Surrogate-model predictions

monoclinic HZO (HfZrO₄) in Pc, complex of an iron substitutional on zirconium and a titanium substitutional on hafnium, an ordered alloy / ML-HSE06 / binding energy of the complex for Fe_Zr[-2] + Ti_Hf[-2] ⇌ (Fe_Zr-Ti_Hf)[-4] (positive means attraction): -0.4 eV